Neural-network predictions for real and hypothetical materials:

At the ML-r2SCAN with HSE06 band edges level, a Sr substitutional on Ag (SrAg) in tetragonal Ag₂BeGeSe₄ (I-4, No. 82) (under the most favorable growth conditions for the defect) (remark: further charges may be stable) shows a defect formation enthalpy with the Fermi energy at midgap of 1.41 eV.

According to ML-r2SCAN+rVV10, a (100) slab of tetragonal LiEuPS₄ (I4₁/acd, No. 142) (from the bulk band edges) has an ionization potential of 4.50 eV.

At the ML-r2SCAN+rVV10 with HSE06 band edges level, a Fm-3m ThP(100) contact on C2/m SrBi₂O₄(100) (remark: this method failed a lab check) shows an electron injection barrier of 0.16 eV.

According to ML-r2SCAN, TbRe2Si2 (I4/mmm) has an intrinsic resistivity at 300 K of 28.7 μΩ cm.

At the ML-HSE06+SOC level, the interface of Zn₀.₇₅Mg₀.₂₅S₀.₅Se₀.₅ with GaAs grown on GaAs(001) (remark: this method failed a lab check) shows a conduction band offset (GaAs relative to Zn₀.₇₅Mg₀.₂₅S₀.₅Se₀.₅) of -0.19 eV.

According to ML-HSE06, hexagonal Mg₂In₂GaSnBi₂ (P6₃/mmc, No. 194) has an estimated band gap of 0.00 eV.

According to an ML model of a dielectric-dependent hybrid+SOC, SrZrO3/Y0.5Bi0.5ScO3 on BaSnO3(001) (remark: this method failed a lab check) has a valence band offset (SrZrO₃ relative to Y₀.₅Bi₀.₅ScO₃) of -1.23 eV.

According to ML-RPBE, a (100) slab of tetragonal MgPt₂Cu (I4/mmm, No. 139) has a H adsorption energy (RPBE) of -0.50 eV.

At the ML-r2SCAN with HSE06 band edges level, Nb5Si3 on AlN(10-10) (remark: this method failed a lab check) shows an electron injection barrier of 2.53 eV.

According to ML-r2SCAN+rVV10, Ag(111) on NbN(001) (rock salt structure) (remark: this method failed a lab check) has a work of separation W_sep of 1.58 J/m2.

According to ML-r2SCAN+rVV10 with HSE06 band edges, Fd-3m ZnAl₂O₄(110) on R-3c Al₂O₃(01-12) has a valence band offset (ZnAl₂O₄ relative to Al₂O₃) of 0.26 eV.

At the ML-r2SCAN level, the (0001) surface of ErPaC2 (R-3m) shows a vacuum work function of 2.53 eV.

At the ML-r2SCAN+rVV10 level, the (101) surface of PbLiYTe2 (Pnma) shows an ionization potential of 4.13 eV.

According to ML-r2SCAN+rVV10, triclinic FeH₉C₉N₁₅ (P1, No. 1) has a G of 8.4 GPa.

According to ML-HSE06, monoclinic SrV₂O₆ (C2/m, No. 12) has a ΔEf of -2.70 eV atom⁻¹.

According to ML-r2SCAN+rVV10, bilayer CrS2Cl2 (remark: this method failed a lab check) has an ideal work of separation of 0.215 J/m2.